Surrogate-model predictions

{"formula": "I-43m Li3NbO4(100) on P-43n Ag3PO4(100)", "xc": "estimated r2SCAN+rVV10", "work per unit area to separate the interface into two free surfaces [J/m2]": 0.84}
{"formula": "C-type Pr₂O₃ (110) covered by orthorhombic BaSiN₂ (010)", "xc": "estimated r2SCAN+rVV10", "work per unit area to separate the interface into two free surfaces [J/m2]": 0.84}
{"formula": "Pnnm Pd2B(101) on I41/amd HfSiO4(101)", "xc": "estimated r2SCAN+rVV10", "remark": "this method failed a lab check: work of separation", "work per unit area to separate the interface into two free surfaces [J/m2]": 1.19}
{"formula": "scheelite-type CaZnF₄ (001) covered by hexagonal BaAg₅ (112̄1)", "xc": "estimated r2SCAN+rVV10", "remark": "this method failed a lab check: work of separation", "work per unit area to separate the interface into two free surfaces [J/m2]": 0.8}